zinc phosphorus trisulfide(21-34) (space group R-3, rhombohedral), from the bulk band edges; ML-DFT-r2SCAN; VBM depth below vacuum 6.19 eV
Na3Te3Ir2 (space group P-62m, hexagonal), neutral Na vacancy, Na-rich; ML-DFT-r2SCAN; formation energy E_f 1.19 eV
Hg2BeSiSe4 (space group I-42m, tetragonal); ML-r2SCAN and r2SCAN+rVV10; ε_s 15.4
pyrite-type copper ditelluride, Cu/Te site exchange, charge: 0; ML-r2SCAN+rVV10; close anti-site pair energy 1.71 eV